Surrogate-model predictions

| formula | functional | remark | ideal work of separation [J m⁻²] |
|---|---|---|---|
| Mo(110)/LuPO4(110) | estimated r2SCAN+rVV10 | this method failed a lab check: work of separation | 1.41 |
| P6/mmm NdGa2(0001) on Cmcm NiB(010) | estimated r2SCAN+rVV10 | - | 2.96 |
| LaPt2(111)/CuAu(101) | estimated r2SCAN+rVV10 | - | 2.67 |
| FeB(210)/TiSi2(010) [Cmcm] | estimated r2SCAN+rVV10 | - | 3.61 |
| VNi3(001)/Na4OI2(001) | estimated r2SCAN+rVV10 | this method failed a lab check: work of separation | 0.62 |
| P63/mcm Zr5Al3C(10-10) on P4mm BaTiO3(110) | estimated r2SCAN+rVV10 | this method failed a lab check: work of separation | 1.9 |
| MnSb(10-10)/PbBi2S4(001) | estimated r2SCAN+rVV10 | this method failed a lab check: work of separation | 1.1 |
| P-6m2 MoP(10-10) on I41/amd YVO4(110) | estimated r2SCAN+rVV10 | this method failed a lab check: work of separation | 0.67 |